These calculated values have been blurred a little, so none is exact.

Here the electron barrier from the first layer into the second for the β-(AlxGa1−x)2O3 (x = 0.125)/β-Al0.5In0.25Ga1.25O3 interface grown on β-Al0.25Ga1.75O3(010) is given by approximate dielectric-dependent hybrid + spin-orbit coupling as -0.11 eV.
Result for Si0.5Ge0.5 on (110) Si with Se substitution for either Ge or Si at the interface (0.6 x 10^14 cm^-2) (remark: the alloy is an ordered stand-in), approximate DFT (r2SCAN) level, segregation energy (from the interior of Si0.5Ge0.5): about 0.15 eV.
The short answer is that the approximate PBE0 transition level above valence band (+2/0) for an oxygen interstitial next to carbon incorporated on the silicon sublattice (O_i–C_Si) in β-silicon nitride (P6_3/m) (remark: C_Si–O_i(+2) can rearrange into a lower defect; C_Si–O_i(0) can rearrange into a lower defect; C_Si–O_i can rearrange into a lower defect; the host may rearrange around C_Si–O_i(+2)) is 0.2 eV.
Entry for 1L PbI2 on a PtTe electrode: approximate r2SCAN+rVV10 unrelaxed work of separation = 0.2 J/m².
If approximate PBE0 is used for strontium incorporated on the hafnium sublattice next to strontium incorporated on the hafnium sublattice (SrHf–SrHf) in ordered Hf0.5Zr0.5O2 (Pc, ordered alloy phase) (remark: the host may rearrange around Sr_Hf–Sr_Hf(0)), the resulting transition level above valence band (0/-2) is about 2.27 eV.
Based on approximate DFT (r2SCAN), the unrelaxed work of separation for a film of crystalline HfZrC2 on amorphous ZrO2, with 7 O/nm² at the interface (remark: a learned potential made the glass) is estimated at about 3.31 J/m².
Approximate r2SCAN+rVV10 | Ia-3 Dy2O3(110)/F-43m GaSb(110) | work of separation | 0.26 J/m²
The approximate hybrid DFT (HSE06) result for the binding energy (positive if they attract) (between neutral defects) of Al on Zn's site next to Al on Zn's site in ZnTe (F-43m) is about 0.9 eV.
The predicted valence band offset (AlAs less GaAs) for the AlAs/GaAs(001) interface, using approximate hybrid DFT (HSE06), is about -0.6 eV.
Checked the approximate hybrid DFT (HSE06) migration barrier (in all three dimensions) for Cu_i diffusion in LaAlO3 (lanthanum aluminate) (R-3c, rhombohedral, q = +2, unpaired electrons: 1) and got 1.9 eV.
The metastable transition level above valence band (+1/0) for Ga on Cd's site next to In on Cd's site in zinc-blende CdTe (F-43m), according to approximate hybrid DFT (HSE06), is about 1.07 eV.
Density functional theory with approximate PBE0 puts the transition level above valence band (+3/+1) for carbon incorporated on the oxygen sublattice (CO) in baddeleyite-type hafnium oxide at about 3.15 eV.
Method: approximate DFT (r2SCAN); property: migration barrier (in all three dimensions); structure: K_i diffusion in BAs (boron arsenide) (F-43m, zinc-blende, q = +1); value: about 1.0 eV.
The approximate hybrid DFT (HSE06) number for the binding energy (positive if they attract) (between neutral defects) of Ga on Al's site next to Zr on Al's site in α-Al2O3 (R-3c) is about 0.40 eV.
